Machine-learning estimates, not calculations

surrogate HSE06 gives the P-on-Sn substitution directly beside Mg on the Sn sublattice in rutile SnO2 (P42/mnm) a binding energy (positive if they attract) (Mg_Sn(-1) + P_Sn(+1) → Mg_Sn–P_Sn(0)) of 1.11 eV.
surrogate HSE06 predicts that Mg on the Ga sublattice directly beside Sc substituting for Ga in zinc-blende GaP has a binding energy (positive if they attract) (Mg_Ga(-1) + Sc_Ga(0) → Mg_Ga–Sc_Ga(-1)) of 0.01 eV.
ML-HSE06 gives the P_Ti-F_i pair in anatase TiO2 a binding energy, neutral complex from neutral partners of 2.86 eV.
surrogate HSE06 predicts that C occupying one Hf site in the first coordination shell of F at an interstitial site in monoclinic HfO2 (remark: shallow levels aren't counted) has a transition level above valence band (-1/-3) of 4.48 eV.
surrogate HSE06 gives Sr substituting for Ga and Sb on the Ga sublattice on neighbouring sites in wurtzite GaN (P63mc) a binding energy in the neutral charge state of 3.44 eV.
surrogate HSE06 gives a nearest-neighbor pair of selenium on the nitrogen site and chlorine in place of one nitrogen atom in bulk hexagonal BN (remark: shallow levels aren't counted) a thermodynamic charge transition level (+2/+1) from the valence band of 2.71 eV.
ML-estimated r2SCAN predicts that interstitial Si atoms [0] in Hf0.5Zr0.5O2 in hafnia's polar orthorhombic form, with Hf and Zr in alternate (001) planes has an energy barrier for diffusion (excluding formation) of 1.29 eV.
ML-HSE06 predicts that a complex of bismuth at a silicon site and interstitial germanium in zinc-blende SiGe (an ordered alloy) (remark: shallow levels aren't counted) has a ε(+3/+1) − E_V of 0.15 eV.
ML-estimated HSE06 predicts that the S_O-Sc_Al complex in corundum (Al2O3) (remark: shallow levels aren't counted) has a E(+1/0) − E_VBM of 1.92 eV.
ML-HSE06 predicts that the Br_C-Ge_C complex in cubic diamond (C) has an energy released by the reaction Br_C(+1) + Ge_C(0) → Br_C–Ge_C(+1) of -0.23 eV.
estimated HSE06 predicts that the Be_In-Zr_In pair in c-In2O3 has a binding energy with pair and constituents neutral of 1.99 eV.
ML-predicted hybrid DFT (HSE06) gives arsenic on a lattice site complexed with vanadium at an interstitial site in Si-I a binding energy Eb (As_Si[+1] + vanadium_i[0] -> (As_Si-vanadium_i)[+1], positive if bound) of 0.16 eV.
surrogate HSE06 gives a P atom occupying a N site next to Sc substituting for Si in orthorhombic Si2N2O (remark: shallow levels aren't counted) a 0/-1 thermodynamic level (from VBM) of 2.37 eV.
ML-estimated HSE06 gives substitutional Si on the Ge site and an extra K atom between lattice sites side by side in germanium an energy released by the reaction Si_Ge(0) + K_i(+1) → Si_Ge–K_i(+1) of 0.03 eV.
surrogate HSE06 predicts that Zn_Si + V_Si complex carrying total charge 0 in SiC (4H) has a hopping barrier for long-range diffusion of 5.12 eV.
ML-estimated HSE06 predicts that the nearest-neighbour pair of the Fe interstitial and substitutional Ca on the Ga site in zinc-blende GaSb (F-43m) (remark: shallow levels aren't counted) has a +1/0 charge-state transition energy above the VBM of 0.01 eV.
estimated HSE06 predicts that Mo on the La sublattice immediately neighbouring the S-on-O substitution in hexagonal La2O3 (P-3m1) (remark: shallow levels aren't counted) has a +1/0 level relative to the VBM of 3.79 eV.
surrogate HSE06 gives C interstitial carrying total charge +2 in tetragonal ZrO2 a rate-limiting migration barrier of 1.33 eV.
surrogate HSE06 gives Ti on the Si site beside a P atom occupying a N site in β-Si3N4 (P63/m) a binding energy (positive if they attract) (Fermi level at the valence band's top) of 1.44 eV.
ML-estimated r2SCAN predicts that W(i) carrying total charge +1 in MoS2 (bulk 2H) has a migration enthalpy of 1.3 eV.
ML-HSE06 gives a complex of substitutional Mo on the Al sublattice and S substituting for O in rhombohedral LaAlO3 a charge-conserving binding energy for Mo_Al(+3) + S_O(+4) → Mo_Al–S_O(+7) of -1.76 eV.
surrogate HSE06 gives a complex of substitutional Re on the Ga site and substitutional Na on the Ga site at nearest-neighbour separation in β-Ga2O3 a binding energy (positive if they attract) (between neutral defects) of 5.37 eV.
estimated HSE06 predicts that the interstitial W atom, q = +2 in GeO2 (rutile) has a migration energy of 2.01 eV.
estimated HSE06 gives a nearest-neighbor pair of the S vacancy and Ga in place of one Zn atom in zinc-blende ZnS (remark: shallow levels aren't counted) a ε(+1/0) referenced to the valence band edge of 2.49 eV.